A palladium atom occupying an oxygen lattice site in Ba3SrZn2Mo2O12 (space group No. 160) (in the growth that favours it most) was studied in ML-r²SCAN with HSE06 band edges (remark: further charges may be stable), where its formation energy with Fermi level in mid gap equals 1.85 eV.